A fitted model's guesses for possibly hypothetical materials:

crystal, space group, theory, remark, result
Rb2AuBrF8, Immm, ML-DFT (r2SCAN), -, ΔHf (incl. SOC) -1.85 eV atom⁻¹
Al7O3N5, R3m, ML-DFT (r2SCAN), -, estimated lowest direct bandgap 3.64 eV
Ti6In2P, P-62m, ML-DFT (r2SCAN), -, unscreened Drude plasma frequency ħω_p 2.17 eV
LiY3Ru2, P4/mmm, ML-DFT (r2SCAN), -, average volume per atom 21.8 Å³/atom
NiTi17N18, P4/mmm, ML-DFT (r2SCAN), -, mass per unit volume 5.40 g/cm^3
Pb8Fe8O21, P1, ML-DFT (r2SCAN), -, Weiss constant θ -827 K
Sc5AlCo15Si9, Cm, ML-DFT (r2SCAN), -, atomization energy per atom with SOC 5.08 eV atom⁻¹
ZnCl2 (010) contacted by Al (111), -, ML-r2SCAN+rVV10 with HSE06 band edges, this method failed a lab check, barrier height ΦBp 3.75 eV